monoclinic Bi2(XeF2)5(SbF6)6 (space group C2/m) / ML-r²SCAN+rVV10 shifted to the HSE06 gap / estimated absorption onset relative to the band gap: 0.38 eV
cubic hafnium nickel tin (space group F-43m) / ML-r²SCAN+rVV10 shifted to the HSE06 gap / estimated absorption onset relative to the band gap: 1.00 eV
monoclinic AgZrO4 (space group P2/c) / ML-r²SCAN+U shifted to the HSE06 gap / estimated absorption onset relative to the band gap: 0.13 eV
TiW2F8 (space group C2/m) / ML-r²SCAN+U shifted to the HSE06 gap / estimated absorption onset relative to the band gap: 0.13 eV
monoclinic Sr2NbN3 (space group C2/c) / ML-r²SCAN shifted to the HSE06 gap / estimated absorption onset relative to the band gap: 0.14 eV
BaZnOSe (space group P63mc) / ML-r²SCAN shifted to the HSE06 gap / estimated absorption onset relative to the band gap: 0.03 eV
monoclinic SrInH5 (space group C2/c) / ML-r²SCAN shifted to the HSE06 gap / estimated absorption onset relative to the band gap: 0.62 eV
monoclinic CaSc2Si3O10 (space group P21/m) / ML-r²SCAN shifted to the HSE06 gap / estimated absorption onset relative to the band gap: 0.09 eV
rhombohedral PdMoF6 (space group R-3) / ML-r²SCAN shifted to the HSE06 gap / estimated absorption onset relative to the band gap: 0.10 eV
monoclinic GeIr2Se5 (space group P2/m) / ML-r²SCAN+rVV10 shifted to the HSE06 gap / estimated absorption onset relative to the band gap: 0.27 eV
monoclinic NaMgBrCl2 (space group P21/m) / ML-r²SCAN+rVV10 shifted to the HSE06 gap / estimated absorption onset relative to the band gap: 0.09 eV
monoclinic cobalt niobate (space group C2/c) / ML-r²SCAN+U shifted to the HSE06 gap / estimated absorption onset relative to the band gap: 0.16 eV
Li2Pb3ThS6 (space group C2/m) / ML-r²SCAN+rVV10 shifted to the HSE06 gap / estimated absorption onset relative to the band gap: 0.46 eV
Rb9Ca2Al2As3Se14 (space group P2/m) / ML-r²SCAN+rVV10 shifted to the HSE06 gap / estimated absorption onset relative to the band gap: 0.13 eV
NiFeP4O12 (space group C2/c) / ML-r²SCAN+U shifted to the HSE06 gap / estimated absorption onset relative to the band gap: 1.04 eV
K3AlTe3 (space group P21/c) / ML-r²SCAN+rVV10 shifted to the HSE06 gap / estimated absorption onset relative to the band gap: 0.18 eV